Rough figures, taken from calculations and perturbed at random

Crystal, Space group, Case, Theory, (−1/0) level relative to the valence band maximum [eV]
4H-SiC, P63mc, Be on Si's site next to Ga on Si's site, approximate HSE06 hybrid DFT, 0.29